Estimated by a model fitted to DFT

## monoclinic HfO2 (P21/c), vacancy of Hf next to interstitial Co
surrogate HSE06 results
remark: shallow levels aren't counted
transition level above valence band (-2/-3): 4.09 eV

## 3C-SiC, Te substituting for Si paired with a missing C atom
estimated HSE06 results
E_B (neutral): 2.85 eV